Machine-learning estimates, not calculations

| Compound | Functional | Remark | Result |
|---|---|---|---|
| pyrite CuS2 (110) on top of tetragonal TaP (101) | surrogate r2SCAN+rVV10 | - | ideal work of separation (W_sep) 3.44 J m-2 |
| L12 Ni3Si (100) on top of cubic ScSe (100) | surrogate r2SCAN+rVV10 | - | ideal work of separation (W_sep) 2.69 J m-2 |
| ε-Ni3N (10-11) on top of cubic antiperovskite Na3OCl (110) | surrogate r2SCAN+rVV10 | this method failed a lab check: work of separation | ideal work of separation (W_sep) 1.43 J m-2 |
| δ-TaNi3 (010) on top of hexagonal CaIn2P2 (10-10) | surrogate r2SCAN+rVV10 | this method failed a lab check: work of separation | ideal work of separation (W_sep) 2.69 J m-2 |
| cubic Laves phase MgCu2 (111) on top of rhombohedral Ti2O3 (01-12) | surrogate r2SCAN+rVV10 | - | ideal work of separation (W_sep) 1.54 J m-2 |
| TiSi2 (010) (Cmcm) on top of tetragonal Co2B (110) | surrogate r2SCAN+rVV10 | - | ideal work of separation (W_sep) 4.99 J m-2 |
| tetragonal ZrH2 (112) on top of hexagonal Sr (10-11) | surrogate r2SCAN+rVV10 | - | ideal work of separation (W_sep) 1.32 J m-2 |
| face-centered cubic Pb (100) on top of chalcopyrite-type ZnSnSb2 (110) | surrogate r2SCAN+rVV10 | this method failed a lab check: work of separation | ideal work of separation (W_sep) 0.73 J m-2 |
| L12 VRh3 (111) on top of trigonal HfTe2 (0001) | surrogate r2SCAN+rVV10 | - | ideal work of separation (W_sep) 1.34 J m-2 |
| monoclinic As2Te3 (001) on top of tetragonal Ba2PbO4 (112) | surrogate r2SCAN+rVV10 | - | ideal work of separation (W_sep) 0.78 J m-2 |
| Ta2O5 (111)–Cu (001) interface | surrogate r2SCAN+rVV10 | this method failed a lab check: a work of adhesion's change between two substrates | separation work 1.04 J m-2 |
| Rh(001) on MoN(10−10) (δ-MoN structure) | surrogate r2SCAN+rVV10 | this method has passed no lab check, and failed one on pairs that react | separation work 3.79 J m-2 |
| rhombohedral RbTbSe2 (0001) on top of ε-GaSe (0001) | surrogate r2SCAN+rVV10 | - | ideal work of separation (W_sep) 0.19 J m-2 |
| I41/amd Mo2N(100) on P-3m1 MgAl2C2(0001) | surrogate r2SCAN+rVV10 | this method failed a lab check: work of separation | ideal work of separation (W_sep) 2.41 J m-2 |
| cubic LaTe (100) on top of hexagonal LaZn5 (0001) | surrogate r2SCAN+rVV10 | - | ideal work of separation (W_sep) 1.47 J m-2 |
| hexagonal TiB2 (0001) on top of B2 YbIn (110) | surrogate r2SCAN+rVV10 | - | ideal work of separation (W_sep) 3.51 J m-2 |
| Cmcm ScSi(001) on I41md TaAs(001) | surrogate r2SCAN+rVV10 | - | ideal work of separation (W_sep) 3.36 J m-2 |
| P63/mmc Tm(10-11) on Pm-3m LuMg(110) | surrogate r2SCAN+rVV10 | - | ideal work of separation (W_sep) 2.11 J m-2 |
| trigonal CaZn2As2 (10-11) on top of rhombohedral NaInSe2 (10-14) | surrogate r2SCAN+rVV10 | - | ideal work of separation (W_sep) 0.64 J m-2 |
| rhombohedral Bi2Te2Se (0001) on top of orthorhombic Ag2O3 (110) | surrogate r2SCAN+rVV10 | - | ideal work of separation (W_sep) 1.14 J m-2 |
| Im-3m V(100) on Fm-3m PbTe(110) | surrogate r2SCAN+rVV10 | this method failed a lab check: work of separation | ideal work of separation (W_sep) 1.92 J m-2 |
| orthorhombic TiSi (110) on top of cubic LiCl (100) | surrogate r2SCAN+rVV10 | this method failed a lab check: work of separation | ideal work of separation (W_sep) 0.39 J m-2 |
| Im-3m Nb(110) on Fm-3m Au(111) | surrogate r2SCAN+rVV10 | - | ideal work of separation (W_sep) 3.78 J m-2 |
| Cu3Au-type VIr3 (100) on top of trigonal Co2AlSi2 (01-11) | surrogate r2SCAN+rVV10 | - | ideal work of separation (W_sep) 5.55 J m-2 |
| tetragonal SmSF (001) on top of trigonal BaMg2As2 (0001) | surrogate r2SCAN+rVV10 | - | ideal work of separation (W_sep) 0.76 J m-2 |
| Fm-3m YP(100) on Amm2 BaTiO3(100) | surrogate r2SCAN+rVV10 | this method failed a lab check: work of separation | ideal work of separation (W_sep) 1.99 J m-2 |
| hexagonal NbN (10-12) on top of NiAs-type RhTe (10-10) | surrogate r2SCAN+rVV10 | - | ideal work of separation (W_sep) 3.1 J m-2 |
| tetragonal FePd (001) on top of trigonal CaI2 (0001) | surrogate r2SCAN+rVV10 | this method failed a lab check: work of separation | ideal work of separation (W_sep) 0.38 J m-2 |
| Ca(111) on SrHfO3(001) (orthorhombic perovskite structure) | surrogate r2SCAN+rVV10 | this method failed a lab check: a work of adhesion's change between two substrates | separation work 1.39 J m-2 |
| hexagonal Al5C3N (0001) on top of cubic CaO (100) | surrogate r2SCAN+rVV10 | - | ideal work of separation (W_sep) 0.79 J m-2 |
| P4/nmm LaSF(001) on P4/nmm NdSF(001) | surrogate r2SCAN+rVV10 | - | ideal work of separation (W_sep) 1.32 J m-2 |
| Fm-3m Co(100) on I41/amd Sn(101) | surrogate r2SCAN+rVV10 | - | ideal work of separation (W_sep) 2.9 J m-2 |